P63/mmc C(0001) on P42/mnm ZnSb2O6(101) by ML-r²SCAN+rVV10 with HSE06 band edges (remark: this method failed a lab check) -> n-SBH -0.12 eV
TaC(100) contact to single-layer PbI2 by ML-r²SCAN+rVV10 with HSE06 band edges (remark: this method failed a lab check) -> n-SBH -0.49 eV
amorphous Ge25Ga25Te25Se25 by ML-r²SCAN+rVV10 (remark: a learned potential made the glass) -> density 5.09 g cm⁻³
TlPaF4·H2O (space group C2/c, #15) by ML-r²SCAN+U (remark: without LO-TO splitting) -> highest optical phonon frequency at Γ 3180 cm⁻¹
InGa5S6 (space group Cm, #8), Ga–In antisite pair, charge: 0 by ML-r²SCAN -> formation energy of a close antisite pair 0.54 eV
YAl3N4 (space group Cm, #8), C on the Al site (C_{Al}) by an ML model of the study of a defect (r²SCAN, against HSE06's band edges) (remark: further charges may be stable) -> formation energy of the defect with the Fermi level at mid-gap, under growth conditions that favour it 2.99 eV
Sc3Zr2Bi3 (space group P6_3/mcm, #193), (10-12)-oriented surface by ML-r²SCAN+rVV10 -> workfunction 3.69 eV
BaSi2S5 (space group R-3c, #167), (11-20)-oriented surface, from the bulk band edges by ML-HSE06 -> ionization potential (IP) 6.91 eV
BaBi4Ti4O15 (space group Cmc21) by ML-r²SCAN+U -> electron effective mass m* 1.34 m_e
K(110) coating on Al-terminated LiAlO2(101) (γ-LiAlO2 structure) by ML-r²SCAN+rVV10 with HSE06 band edges -> n-SBH 1.76 eV
K2Cd(H2P2O7)2·2H2O (space group P-1, #2), antisite Cd on the K sublattice (Cd_{K}) by ML-r²SCAN with HSE06 band edges (remark: further charges may be stable) -> acceptor level (0/1−) above Ev 4.77 eV
VIr3 on AlAs(110) by ML-r²SCAN -> γ_int 1.06 J/m^2